compound & functional & remark & result \\
\hline
junction between PbHfO$_{3}$ and NaSbO$_{3}$, coherently strained to (001)-oriented PbHfO$_{3}$ & an ML model of a dielectric-dependent hybrid with spin–orbit coupling & this method failed a lab check & conduction-band offset (NaSbO$_{3}$ minus PbHfO$_{3}$) -2.29 eV \\
junction between β-AlYO$_{3}$ and β-Al$_{1.5}$Ga$_{0.5}$O$_{3}$, coherently strained to (001)-oriented β-Al$_{0.75}$Ga$_{1.25}$O$_{3}$ & an ML model of a dielectric-dependent hybrid with spin–orbit coupling & this method failed a lab check & conduction-band offset (β-Al$_{1.5}$Ga$_{0.5}$O$_{3}$ minus β-AlYO$_{3}$) -0.68 eV \\
junction between β-Al$_{0.75}$Ga$_{1.25}$O$_{3}$ and β-Al$_{1.5}$Ga$_{0.5}$O$_{3}$, coherently strained to (001)-oriented β-Ga$_{2}$O$_{3}$ & an ML model of a dielectric-dependent hybrid with spin–orbit coupling & this method failed a lab check & conduction-band offset (β-Al$_{1.5}$Ga$_{0.5}$O$_{3}$ minus β-Al$_{0.75}$Ga$_{1.25}$O$_{3}$) 0.64 eV \\
junction between β-AlGaO$_{3}$ and β-Al$_{0.75}$Ga$_{1.25}$O$_{3}$, coherently strained to (−201)-oriented β-Al$_{0.75}$In$_{0.5}$Ga$_{0.75}$O$_{3}$ & an ML model of a dielectric-dependent hybrid with spin–orbit coupling & this method failed a lab check & conduction-band offset (β-Al$_{0.75}$Ga$_{1.25}$O$_{3}$ minus β-AlGaO$_{3}$) -0.24 eV \\
junction between Sr$_{0.5}$Pb$_{0.5}$HfO$_{3}$ and K$_{0.5}$Na$_{0.5}$SbO$_{3}$, coherently strained to (001)-oriented AgTaO$_{3}$ & an ML model of a dielectric-dependent hybrid with spin–orbit coupling & this method failed a lab check & conduction-band offset (K$_{0.5}$Na$_{0.5}$SbO$_{3}$ minus Sr$_{0.5}$Pb$_{0.5}$HfO$_{3}$) -3.15 eV \\
NaTa0.5Sb0.5O3/NaSbO3 on CaZr0.5Ti0.5O3(001) & an ML model of a dielectric-dependent hybrid with spin–orbit coupling & this method failed a lab check & conduction-band offset (NaSbO$_{3}$ minus NaTa$_{0.5}$Sb$_{0.5}$O$_{3}$) -2.07 eV \\
SrHf0.5Ti0.5O3/Sr0.5Pb0.5ZrO3 on BaSnO3(001) & an ML model of a dielectric-dependent hybrid with spin–orbit coupling & this method failed a lab check & conduction-band offset (Sr$_{0.5}$Pb$_{0.5}$ZrO$_{3}$ minus SrHf$_{0.5}$Ti$_{0.5}$O$_{3}$) 0.75 eV \\
junction between Ba$_{0.5}$Ca$_{0.5}$Zr$_{0.75}$Hf$_{0.25}$O$_{3}$ and CaZrO$_{3}$, coherently strained to (001)-oriented NaTa$_{0.5}$Nb$_{0.5}$O$_{3}$ & an ML model of a dielectric-dependent hybrid with spin–orbit coupling & this method failed a lab check & conduction-band offset (CaZrO$_{3}$ minus Ba$_{0.5}$Ca$_{0.5}$Zr$_{0.75}$Hf$_{0.25}$O$_{3}$) 0.63 eV \\